Machine-learning estimates, not calculations

We ran estimated HSE06 hybrid DFT on the complex formed by a substitutional Na atom and a substitutional S atom in cubic diamond (C) and found that its Eb (positive if bound) for Na(C) (q = -1) + S(C) (q = +2) ⇌ (Na(C)–S(C)) (q = +1) is 5.19 eV.
When the complex formed by a substitutional As impurity at the Si site and a substitutional Na impurity at the Si site in beta-Si3N4 is calculated with ML-estimated HSE06 hybrid DFT (remark: shallow levels aren't counted), the (-/0) CTL above the VBM is 1.65 eV.
When the complex formed by a substitutional Al impurity at the Hf site and an interstitial N atom in monoclinic HfO2 (P2_1/c) is calculated with ML-HSE06 hybrid DFT (remark: shallow levels aren't counted), the (+/2+) CTL above the VBM is 1.72 eV.
When the complex formed by a substitutional S impurity at the O site and a substitutional Zn impurity at the Hf site in ZrHfO4 (Pc) (an ordered alloy) is calculated with surrogate HSE06 hybrid DFT (remark: shallow levels aren't counted), the (4-/2-) CTL above the VBM is 5.51 eV.
When the complex formed by a substitutional F impurity at the O site and a substitutional Si impurity at the O site in α-SnO (P4/nmm) is calculated with estimated HSE06 hybrid DFT, the Eb (positive if bound) for neutral defects is 0.26 eV.
When the complex formed by an interstitial C atom and an interstitial Li atom in β-Ga2O3 (C2/m) is calculated with ML-estimated HSE06 hybrid DFT (remark: shallow levels aren't counted), the (2+/3+) CTL above the VBM is 2.04 eV.
We ran ML-r2SCAN meta-GGA on S migration by the interstitial mechanism in YF3 (Pnma) (orthorhombic, charge 0) and found that its migration barrier is 0.55 eV.
We ran ML-HSE06 hybrid DFT on the complex formed by an interstitial Be atom and an interstitial H atom in cubic In2O3 and found that its Eb (positive if bound) for Be(i) (q = +2) + H(i) (q = +1) ⇌ (Be(i)–H(i)) (q = +3) is -0.59 eV.
We ran ML-predicted HSE06 hybrid DFT on the complex formed by a substitutional N impurity at the O site and a substitutional Ta impurity at the Be site in wurtzite BeO and found that its Eb (positive if bound) for neutral defects is 6.01 eV.
When a vacancy of B next to interstitial N in cubic BAs (F-43m) is calculated with ML-predicted HSE06 hybrid DFT, the Eb (positive if bound) for neutral defects is 2.37 eV.
We ran surrogate HSE06 hybrid DFT on Te on Si's site next to interstitial Fe in diamond cubic Si (Fd-3m) (remark: shallow levels aren't counted) and found that its (0/+) CTL below the CBM is 0.25 eV.
When the complex formed by a substitutional Fe impurity at the Si site and a substitutional Y impurity at the Si site in hafnon (HfSiO4) is calculated with surrogate HSE06 hybrid DFT (remark: shallow levels aren't counted), the (3-/2-) CTL above the VBM is 5.07 eV.
When the complex formed by a vacancy on the Si sublattice and an interstitial C atom in zircon (ZrSiO4) is calculated with surrogate HSE06 hybrid DFT, the Eb (positive if bound) for neutral defects is 7.67 eV.
We ran surrogate HSE06 hybrid DFT on the complex formed by a substitutional As impurity at the O site and a substitutional Ga impurity at the Zr site in monoclinic ZrO2 (P2_1/c) (remark: shallow levels aren't counted) and found that its (0/2+) CTL below the CBM is 2.53 eV.
We ran ML-HSE06 hybrid DFT on the complex formed by a substitutional Ag impurity at the La site and a substitutional Al impurity at the La site in A-La2O3 (remark: shallow levels aren't counted) and found that its (2-/0) CTL below the CBM is 4 eV.
When the complex formed by a substitutional La impurity at the B site and an interstitial O atom in h-BN (P6_3/mmc) is calculated with ML-HSE06 hybrid DFT, the Eb (positive if bound) for La(B) (q = 0) + O(i) (q = -2) ⇌ (La(B)–O(i)) (q = -2) is 1.81 eV.